compound & symmetry & functional & result \\
\hline
monoclinic SrAlO$_3$H & P2$_1$/c, monoclinic & ML-r²SCAN, quasi-harmonic to first order & r²SCAN orientation-averaged coefficient of linear thermal expansion at 300 K 10.2 ppm/K \\
rhombohedral lanthanum aluminum oxide & R$\bar{3}$c, rhombohedral & ML-r²SCAN, quasi-harmonic to first order & r²SCAN orientation-averaged coefficient of linear thermal expansion at 300 K 8.0 ppm/K \\
Zn2Si3O8 & P4332 & ML-DFT-r2SCAN & α$_V$/3 at 300 K 4.3 ppm/K \\
Mg2Ge & Fm-3m & ML-r²SCAN, quasi-harmonic to first order & r²SCAN orientation-averaged coefficient of linear thermal expansion at 300 K 14.8 ppm/K \\
tetragonal Fe$_3$ZnN$_4$ & I4/mmm, tetragonal & ML-r²SCAN, quasi-harmonic to first order & r²SCAN orientation-averaged coefficient of linear thermal expansion at 300 K 11.2 ppm/K \\
C16H16O4S & P-1 & ML-DFT-r2SCAN & α$_V$/3 at 300 K 22.5 ppm/K \\
cubic CrTi$_3$C$_4$ & Pm$\bar{3}$m, cubic & ML-DFT-r2SCAN & α$_V$/3 at 300 K 6.7 ppm/K \\
Co3Ba7 & C2/m & ML-r²SCAN, quasi-harmonic to first order & r²SCAN orientation-averaged coefficient of linear thermal expansion at 300 K 18.6 ppm/K \\
hexagonal WBeN$_2$ & P6$_3$/mmc, hexagonal & ML-r²SCAN, quasi-harmonic to first order & r²SCAN orientation-averaged coefficient of linear thermal expansion at 300 K 5.8 ppm/K \\
Ga3Sb21Ru8 & Ima2 & ML-DFT-r2SCAN & α$_V$/3 at 300 K 7.8 ppm/K \\
cubic Ba$_8$SbAs$_7$ & F$\bar{4}$3m, cubic & ML-r²SCAN+rVV10, quasi-harmonic to first order & r²SCAN orientation-averaged coefficient of linear thermal expansion at 300 K 12.1 ppm/K \\
NaV2N4 & Pmmn & ML-r²SCAN, quasi-harmonic to first order & r²SCAN orientation-averaged coefficient of linear thermal expansion at 300 K 13.2 ppm/K \\